Approximate values from a learned model for possibly hypothetical materials:

compound & space group & method & result \\
\hline
LaAl₄In₂Ag₆Ir & No. 51 & ML-r2SCAN & formation energy -0.3 eV atom⁻¹ \\
(010) MgPa₄O₁₀·4H₂O surface & No. 2 & ML-r²SCAN+U & specific surface energy 0.5 J/m² \\
Sb(0001) on NaTaO3(001) (orthorhombic perovskite structure) & - & ML-r²SCAN+rVV10 with HSE06 band edges & n-type barrier height 0.6 eV \\
ZrTaCN & No. 129 & ML-r2SCAN & resistivity ρ at 300 K 28 micro-ohm cm \\